the 1L PtTe2/Pt(111) interface was studied in ML-r2SCAN+rVV10, where its unrelaxed work of adhesion equals 1.8 J m⁻².

the 1L PtSe2/Co(10-10) interface was studied in ML-r2SCAN+rVV10, where its unrelaxed work of adhesion equals 1.6 J m⁻².